Neural-network predictions for possibly hypothetical materials (not simulated directly):

With ML-r²SCAN, we obtain for FeCo6Ni9Pt2 (P3, No. 143) an ω_p of 5.19 eV. Calculations on Ir2PtSi (Fmmm, No. 69) with ML-r²SCAN yield an ω_p of 3.26 eV. With ML-r²SCAN, we obtain for Zr6Mn18Nb2In6C5 (P21/m) an ω_p of 1.31 eV. With ML-r²SCAN, we obtain for Mg6Al2HgPd4 (R-3m) an ω_p of 5.90 eV.